Compound & Space group & Case & Theory & Ionization potential [eV] \\
\hline
K$_2$Rb(CO$_3$)(HCO$_3$)·2H$_2$O & Pnma & (120) face, from the bulk band edges & ML-HSE06 & 6.01 \\